Surrogate-model predictions

We ran surrogate r2SCAN+rVV10 on a film of RuAl(100) on Mo3Al2C(100) and found that its work of separation W_sep is 6.58 J m-2.
We ran surrogate r2SCAN+rVV10 on a film of VH2(110) on TiAl3(101) and found that its work of separation W_sep is 2.87 J m-2.
When a film of Zr3AlN(001) on Ca3SiO(110) is calculated with surrogate r2SCAN+rVV10 (remark: this method failed a lab check: work of separation), the work of separation W_sep is 1.59 J m-2.
When a film of Mo2B(211) on LaPd3(100) is calculated with surrogate r2SCAN+rVV10, the work of separation W_sep is 4.03 J m-2.
When a film of KSmS2(10-14) on BaPbO3(100) is calculated with surrogate r2SCAN+rVV10, the work of separation W_sep is 1.03 J m-2.
We ran surrogate r2SCAN+rVV10 on a film of BaPd(010) on TaB2(10-11) and found that its work of separation W_sep is 1.37 J m-2.
When a film of TiAl3(001) on Cu6Sn5(001) is calculated with surrogate r2SCAN+rVV10, the work of separation W_sep is 2.68 J m-2.
When P63/mmc Cr2AlC(0001) on Pm-3m LaB6(111) is calculated with surrogate r2SCAN+rVV10, the work of separation W_sep is 4.08 J m-2.
We ran surrogate r2SCAN+rVV10 on a film of Hf5Te4(110) on Ti2AlN(0001) and found that its work of separation W_sep is 2.57 J m-2.
We ran surrogate r2SCAN+rVV10 on a film of Sb2Te(0001) on BaBr2(001) (remark: this method failed a lab check: work of separation) and found that its work of separation W_sep is 0.24 J m-2.
When the YVO4(100)/Sr(111) interface is calculated with surrogate r2SCAN+rVV10 (remark: this method failed a lab check: a work of adhesion's change between two substrates), the work of separation W_sep is 1.34 J m-2.
We ran surrogate r2SCAN+rVV10 on Pm-3m SrTl(100) on P6222 TaGe2(10-10) and found that its work of separation W_sep is 2.05 J m-2.
We ran surrogate r2SCAN+rVV10 on a film of LaLuO3(100) on CaS(100) and found that its work of separation W_sep is 0.82 J m-2.
When a film of Nb(100) on SrSn(001) is calculated with surrogate r2SCAN+rVV10, the work of separation W_sep is 1.96 J m-2.
We ran surrogate r2SCAN+rVV10 on a film of LuPd(110) on Cu2CdSiTe4(110) (remark: this method failed a lab check: work of separation) and found that its work of separation W_sep is 1.7 J m-2.
We ran surrogate r2SCAN+rVV10 on a film of Sc2C(0001) on BaMoO4(101) (remark: this method failed a lab check: work of separation) and found that its work of separation W_sep is 1.77 J m-2.